Surrogate-model predictions for possibly hypothetical materials

Ti₈MnSi₂ (Immm); ML-DFT-r2SCAN; enthalpy of formation -0.33 eV per atom
Zr₂TlCuHg₃ (Cmcm); ML-DFT-r2SCAN; enthalpy of formation -0.10 eV per atom